Estimates from a network trained on simulations for materials that may not exist (not first-principles results)

1. orthorhombic Cs4MnBr6 in Pnnm: ML-r²SCAN+U+rVV10 hole mass 11.8 m_e